Properties predicted by machine learning (not first-principles results):

amorphous C86H14 at 2.649 g/cm³ was studied in ML-r²SCAN+rVV10 (remark: a learned potential made the glass), where its Young's modulus E equals 471 GPa.
glassy Sn0.6Si0.32Ga0.08O1.96 was studied in ML-r²SCAN+rVV10 (remark: a learned potential made the glass), where its Young's modulus E equals 95 GPa.
glassy La0.66Nb0.31Zr0.03O1.825 was studied in ML-r²SCAN+rVV10 (remark: a learned potential made the glass), where its Young's modulus E equals 80 GPa.
glassy Hf0.74B0.26OxNy (N/(N+O) = 0.35) was studied in ML-r²SCAN+rVV10 (remark: a learned potential made the glass), where its Young's modulus E equals 145 GPa.
Within ML-r²SCAN+rVV10, glassy Si0.53Ti0.23Ge0.17Y0.07O1.965 (remark: a learned potential made the glass) is found to have a Young's modulus E of 65 GPa.
Within ML-r²SCAN, melt-quenched amorphous La29Ni63P8 (remark: a learned potential made the glass; the modulus is about 15% above a fully relaxed glass's) is found to have a Young's modulus E of 61 GPa.
glassy Ge34Sn55Te11 was studied in ML-r²SCAN+rVV10 (remark: a learned potential made the glass), where its Young's modulus E equals 50.0 GPa.
Within ML-r²SCAN+rVV10, glassy As14S25Sb22Te39 (remark: a learned potential made the glass) is found to have a Young's modulus E of 19.7 GPa.
glassy Si0.6Hf0.22Al0.18O1.91 was studied in ML-r²SCAN+rVV10 (remark: a learned potential made the glass), where its Young's modulus E equals 81 GPa.
Within ML-r²SCAN+rVV10, glassy Se21Sn14Te65 (remark: a learned potential made the glass) is found to have a Young's modulus E of 20.3 GPa.
Within ML-r²SCAN+rVV10, amorphous Mo45Hf40Si15 oxynitride with 15% N (remark: a learned potential made the glass) is found to have a Young's modulus E of 103 GPa.
glassy H26Nb74 (density 2.652 g/cm³) was studied in ML-r²SCAN+rVV10 (remark: a learned potential made the glass), where its Young's modulus E equals 177 GPa.
amorphous Li68Mg32 oxide was studied in ML-r²SCAN+rVV10 (remark: a learned potential made the glass), where its Young's modulus E equals 85 GPa.
Within ML-r²SCAN+rVV10, glassy Hf0.35Lu0.34Al0.19Si0.12O1.735 (remark: a learned potential made the glass) is found to have a Young's modulus E of 126 GPa.
Within ML-r²SCAN, amorphous Fe48Al24Ta28 (remark: a learned potential made the glass; the modulus is about 15% above a fully relaxed glass's) is found to have a Young's modulus E of 144 GPa.
Within ML-r²SCAN+rVV10, glassy Ge39Se43Te18 (remark: a learned potential made the glass) is found to have a Young's modulus E of 21.7 GPa.
amorphous Y93Ga7 oxynitride with 71% N was studied in ML-r²SCAN+rVV10 (remark: a learned potential made the glass), where its Young's modulus E equals 102 GPa.
Within ML-r²SCAN+rVV10, glassy Si0.55P0.25K0.2O1.825 (remark: a learned potential made the glass) is found to have a Young's modulus E of 39.8 GPa.
Within ML-r²SCAN+rVV10, amorphous W72Zr28 at 2.110 g/cm³ (remark: a learned potential made the glass) is found to have a Young's modulus E of 155 GPa.
Within ML-r²SCAN+rVV10, glassy Hf0.54Si0.28Pb0.18O1.82 (remark: a learned potential made the glass) is found to have a Young's modulus E of 88 GPa.
Within ML-r²SCAN+rVV10, amorphous C51N23Si26 at 3.256 g/cm³ (remark: a learned potential made the glass) is found to have a Young's modulus E of 388 GPa.
Within ML-r²SCAN+rVV10, glassy Hf0.49B0.31Al0.2O1.745 (remark: a learned potential made the glass) is found to have a Young's modulus E of 122 GPa.
Within ML-r²SCAN+rVV10, glassy Si0.12C0.88 (density 3.100 g/cm³) (remark: a learned potential made the glass) is found to have a Young's modulus E of 530 GPa.
Within ML-r²SCAN+rVV10, glassy Ge45Sb17Te38 (remark: a learned potential made the glass) is found to have a Young's modulus E of 33.6 GPa.
amorphous Ag67Sb33 oxide was studied in ML-r²SCAN+rVV10 (remark: a learned potential made the glass), where its Young's modulus E equals 56 GPa.
Within ML-r²SCAN, melt-quenched amorphous Ta0.7Zr0.3 (remark: a learned potential made the glass; the modulus is about 15% above a fully relaxed glass's) is found to have a Young's modulus E of 102 GPa.
glassy Al0.73La0.16Ta0.11O1.61 was studied in ML-r²SCAN+rVV10 (remark: a learned potential made the glass), where its Young's modulus E equals 125 GPa.
Within ML-r²SCAN+rVV10, glassy Ge6Se83Si11 (remark: a learned potential made the glass) is found to have a Young's modulus E of 11.9 GPa.
Within ML-r²SCAN+rVV10, glassy Ag26Si74 (remark: a learned potential made the glass) is found to have a Young's modulus E of 85 GPa.
amorphous Si81Fe14W5 oxide was studied in ML-r²SCAN+rVV10 (remark: a learned potential made the glass), where its Young's modulus E equals 62 GPa.
Within ML-r²SCAN+rVV10, glassy Sn0.43Zn0.33In0.24O1.55 (remark: a learned potential made the glass) is found to have a Young's modulus E of 115 GPa.
glassy Nb0.62Ga0.21In0.17O2.12 was studied in ML-r²SCAN+rVV10 (remark: a learned potential made the glass), where its Young's modulus E equals 78 GPa.